{"formula": "Hf5MoRu4", "sg": "P4/mmm", "xc": "ML-r2SCAN", "bulk modulus [GPa]": 201}